Predictions of a model fitted to DFT (not simulated directly):

We ran ML-r2SCAN on orthorhombic Co4In9Ti11 [Cmmm] and found that its R at the reflectance dip is 48.2 %.
We ran ML-r2SCAN on tetragonal Ca2Ga4Mo3Pd [P-4m2] and found that its R at the reflectance dip is 52.5 %.
We ran ML-r2SCAN on YAu2Be4Si [Cmc21] and found that its R at the reflectance dip is 44.2 %.
We ran ML-r2SCAN on monoclinic Au2Ba4Sb5 [C2/c] and found that its R at the reflectance dip is 37.0 %.
We ran ML-r2SCAN on hexagonal AsC2Sc4Se [P-6m2] and found that its R at the reflectance dip is 35.6 %.
We ran ML-r2SCAN+rVV10 on orthorhombic NiTeY2 [Cmcm] and found that its R at the reflectance dip is 32.6 %.
When rhombohedral Pd8Sr3Y [R3m] is calculated with ML-r2SCAN, the R at the reflectance dip is 47.0 %.
When hexagonal AuBa2Sn2Zn [P-6m2] is calculated with ML-r2SCAN, the R at the reflectance dip is 27.8 %.
We ran ML-r2SCAN on tetragonal CuIn4Pd [I422] and found that its R at the reflectance dip is 65.9 %.
We ran ML-r2SCAN on cubic AsHoV6 [Pm-3] and found that its R at the reflectance dip is 54.0 %.
When CaIrPb [Pnma] is calculated with ML-r2SCAN, the R at the reflectance dip is 42.5 %.
We ran ML-r2SCAN on Ca5Ni2Bi [I4/mcm] and found that its R at the reflectance dip is 40.3 %.
We ran ML-r2SCAN on Ba6Al12Fe2Ag3 [Cmmm] and found that its R at the reflectance dip is 46.3 %.
When Sc4Te3Zn [Cmmm] is calculated with ML-r2SCAN+rVV10, the R at the reflectance dip is 28.3 %.
We ran ML-r2SCAN on tetragonal Pd2SbY2 [P4/mbm] and found that its R at the reflectance dip is 45.7 %.
When PdPt2Ge [Pnma] is calculated with ML-r2SCAN, the R at the reflectance dip is 51.9 %.
When orthorhombic Mo3Sc [Immm] is calculated with ML-r2SCAN, the R at the reflectance dip is 55.7 %.
We ran ML-r2SCAN on TbAu2Mg2 [P4/nmm] and found that its R at the reflectance dip is 47.8 %.
When tetragonal ordered PtIn0.5Al0.5 [I4/mmm] is calculated with ML-r2SCAN, the R at the reflectance dip is 47.8 %.
We ran ML-r2SCAN on Ca2Ir2Ge2C [C2/m] and found that its R at the reflectance dip is 38.2 %.
We ran ML-r2SCAN on MoNi2PtN [P4/mmm] and found that its R at the reflectance dip is 51.0 %.
When orthorhombic ordered SnS0.75Se0.25 [Cmmm] is calculated with ML-r2SCAN+rVV10, the R at the reflectance dip is 53.7 %.
We ran ML-r2SCAN on Hf4V2In5 [P2/m] and found that its R at the reflectance dip is 50.5 %.
When Mo5Bi4 [I4/m] is calculated with ML-r2SCAN, the R at the reflectance dip is 49.3 %.
We ran ML-r2SCAN on tetragonal CoCu2Nb [P4/mmm] and found that its R at the reflectance dip is 52.9 %.
We ran ML-r2SCAN+rVV10 on monoclinic FNi2Te3Y6 [C2/m] and found that its R at the reflectance dip is 28.0 %.
When Sr6Al4Ga7Au [C2/m] is calculated with ML-r2SCAN, the R at the reflectance dip is 50.7 %.
We ran ML-r2SCAN on tetragonal Au6Sb2Sr [P4/mmm] and found that its R at the reflectance dip is 50.4 %.
When triclinic Ba2Ga3Sn15Zn8 [P1] is calculated with ML-r2SCAN, the R at the reflectance dip is 66.8 %.
We ran ML-r2SCAN on monoclinic GaS8Ti5 [Cm] and found that its R at the reflectance dip is 24.9 %.
When rhombohedral As13Zr12 [R-3m] is calculated with ML-r2SCAN, the R at the reflectance dip is 39.4 %.
When trigonal ordered PtTe1.5S0.5 [P-3m1] is calculated with ML-r2SCAN, the R at the reflectance dip is 55.4 %.